Calculated results with some random noise added

At the approximate HSE level, Cl substituting for O paired with Ca substituting for Zr (ClO–CaZr) in monoclinic ZrO2 [P21/c] shows a (2-/1-) charge transition level above the VBM of 5.43 eV.
According to approximate HSE, a zinc–tellurium divacancy (VZn–VTe) in cubic ZnTe (remark: v_Te can rearrange into a lower defect) has a complex binding energy (positive means attraction) for Vac_{Te}^{0} + Vac_{Zn}^{2-} → (Vac_{Te}-Vac_{Zn})^{2-} of 0.44 eV.
At the approximate r²SCAN level, migration of the Al interstitial in zinc-blende BAs [F-43m] (charge state +3) shows an energy barrier for three-dimensional migration of 1.65 eV.
According to approximate HSE, a vacancy of O next to a vacancy of O in HfSiO4 [I41/amd] has a complex binding energy (positive means attraction) for Vac_{O}^{2-} + Vac_{O}^{1-} → (Vac_{O}-Vac_{O})^{3-} of 0.38 eV.
At the approximate HSE level, a Ti vacancy defect paired with Nb substituting for Ti (VTi–NbTi) in rutile TiO2 (remark: sensitive to the host's soft mode; the host may rearrange around Nb_Ti–v_Ti(0); the host may rearrange around v_Ti(0)) shows a complex binding energy (positive means attraction) for neutral defects of 2.2 eV.
At the approximate HSE level, the Sb–vacancy pair moving on the Si sublattice in diamond-cubic Si [Fd-3m] (charge state +1) shows an energy barrier for three-dimensional migration of 0.94 eV.
At the approximate HSE level, Be on B's site next to Be on B's site in h-BN [P63/mmc] shows a (1-/0) charge transition level above the VBM of 0.78 eV.
At the approximate r²SCAN level, the Ru–vacancy pair moving on the Rh sublattice in fcc Rh [Fm-3m] shows an energy barrier for three-dimensional migration of 2.17 eV.
According to approximate HSE, Mg substituting for Al paired with C substituting for N (MgAl–CN) in wurtzite AlN has a (2-/1-) charge transition level above the VBM of 2.76 eV.
According to approximate HSE, F in an interstitial position paired with O substituting for C (F_{i}–O_{C}) in 4H-SiC (remark: at or just beyond a band edge in HSE06) has a (1-/0) charge transition level above the VBM of 3.01 eV.
According to approximate HSE, Mg substituting for Si paired with Ga substituting for Si (MgSi–GaSi) in alpha-quartz SiO2 [P3221] has a (1-/0) charge transition level above the VBM of 2.71 eV.
According to approximate r²SCAN, C migration by the interstitial mechanism in MoS2 [P63/mmc] (bulk 2H, charge 0) has a migration barrier within the (0 0 1) plane of 2.3 eV.
At the approximate r²SCAN level, the vanadium–vacancy pair moving on the Ta sublattice in bcc Ta [Im-3m] shows an energy barrier for three-dimensional migration of 1.32 eV.
At the approximate r²SCAN level, migration of the Sn interstitial in β-Ga2O3 [C2/m] (charge state +4) (remark: r2SCAN's barrier changed by +0.36 eV from the smaller supercell to the larger, so it may not be converged in the cell's size; In r2SCAN a form with the displaced host atom further from the guest, or the host further rearranged, lies up to 0.5 eV below the lowest compact form) shows a barrier to migration in the [0 0 1] direction of 0.79 eV.
According to approximate HSE, C substituting for O paired with C substituting for O (CO–CO) in monoclinic HfO2 (remark: a level of C_O–C_O may be missing) has a complex binding energy (positive means attraction) for C_{O}^{2-} + C_{O}^{1+} → (C_{O}-C_{O})^{1-} of 4.28 eV.
According to approximate HSE, Al on Y's site next to F on O's site in cubic Y2O3 [Ia-3] has a complex binding energy (positive means attraction) for Fermi level at the host's own trapped hole's level of -0.15 eV.
At the approximate r²SCAN level, P migration by the interstitial mechanism in LaAlO3 [R-3c] (rhombohedral, charge +5) (remark: r2SCAN's barrier changed by +0.54 eV from the smaller supercell to the larger, so it may not be converged in the cell's size) shows an energy barrier for three-dimensional migration of 0.87 eV.
According to approximate HSE, Ti substituting for In paired with Mg substituting for In (TiIn–MgIn) in bixbyite In2O3 (remark: the host may rearrange around Mg_In–Ti_In(+2); the host may rearrange around Mg_In(+1)) has a complex binding energy (positive means attraction) for Mg_{In}^{1+} + Ti_{In}^{1+} → (Mg_{In}-Ti_{In})^{2+} of 0.2 eV.
According to approximate HSE, Cl on S's site next to a vacancy of S in zinc-blende ZnS [F-43m] (remark: the host may rearrange around Cl_S–v_S(0); the host may rearrange around Cl_S–v_S(-1)) has a (1-/0) charge transition level above the VBM of 2.3 eV.
At the approximate r²SCAN level, Al migration by the vacancy mechanism in La2O3 [P-3m1] (hexagonal, on La's site, paired with a vacancy of La, charge -3) (remark: The lowest form's or the saddle's largest moves, in the smaller cell and then in HSE06, add up to over 0.8 Å, so HSE06's value is less sure) shows a migration barrier within the (0 0 1) plane of 1.49 eV.
According to approximate HSE, a W vacancy defect paired with N substituting for S (VW–NS) in 2H-WS2 [P63/mmc] has a complex binding energy (positive means attraction) for N_{S}^{0} + Vac_{W}^{0} → (N_{S}-Vac_{W})^{0} of 0.13 eV.
At the approximate HSE level, Mg substituting for Zn paired with Ag substituting for Zn (MgZn–AgZn) in wurtzite ZnO shows a complex binding energy (positive means attraction) for EF at midgap of 0.02 eV.
At the approximate r²SCAN level, Ni migration by the interstitial mechanism in SiGe [F-43m] (ordered zinc-blende, charge 0) shows an energy barrier for three-dimensional migration of 0.22 eV.
At the approximate HSE level, Ga on Sn's site next to In on Sn's site in rutile SnO2 [P42/mnm] (remark: the host may rearrange around Ga_Sn–In_Sn(0)) shows a complex binding energy (positive means attraction) for neutral defects of 1.21 eV.
According to approximate HSE, Y substituting for Sn paired with F substituting for O (YSn–FO) in alpha-SnO (remark: F_O–Y_Sn(+2) has rearranged away from the named sites) has a complex binding energy (positive means attraction) for F_{O}^{1+} + Y_{Sn}^{1+} → (F_{O}-Y_{Sn})^{2+} of 0.57 eV.
At the approximate HSE level, Al on Ga's site next to a vacancy of O in InGaZnO4 [P2/m] (an ordered alloy) shows a complex binding energy (positive means attraction) for EF at the CBM of -0.16 eV.
At the approximate HSE level, La substituting for Al paired with Hf substituting for Al (LaAl–HfAl) in alpha-Al2O3 (remark: some electrons of Hf_Al–La_Al(-2) may be the host's own; the host may rearrange around Hf_Al–La_Al(-2)) shows a (2-/1-) charge transition level above the VBM of 8.01 eV.
At the approximate HSE level, N on O's site next to Na on Cu's site in Cu2O [Pn-3m] shows a complex binding energy (positive means attraction) for neutral defects of -0.52 eV.
At the approximate HSE level, H in an interstitial position paired with Sc substituting for Ti (H_{i}–Sc_{Ti}) in tetragonal TiSrO3 [I4/mcm] (remark: sensitive to the host's soft mode; the perfect host can distort, which the reference lacks) shows a complex binding energy (positive means attraction) for Sc_{Ti}^{1-} + H_{i}^{1+} → (Sc_{Ti}-H_{i})^{0} of 0.32 eV.
According to approximate HSE, substitutional Si paired with substitutional P (SiC–PC) in cubic diamond (C) has a complex binding energy (positive means attraction) for neutral defects of -1.73 eV.
At the approximate HSE level, Sn substituting for Ga paired with Se substituting for As (SnGa–SeAs) in cubic GaAs shows a (0/2+) charge transition level above the VBM of 1.28 eV.
According to approximate HSE, O in an interstitial position paired with substitutional Bi (O_{i}–Bi_{Ge}) in Ge-I (remark: the host may rearrange around Bi_Ge–O_i(-1)) has a complex binding energy (positive means attraction) for Bi_{Ge}^{1+} + O_{i}^{0} + 2 e⁻ → (Bi_{Ge}-O_{i})^{1-} of 0.16 eV.